Ca3GaSi3 in C2/m, #12
functional: ML-r2SCAN
ħω_p: 2.0 eV

P42/mnm TaO2(110) on Imma Zn2SnO4(001) [spinel (100)]
functional: ML-r²SCAN+rVV10
remark: this method failed a lab check
work of separation W_sep: 1.9 J m-2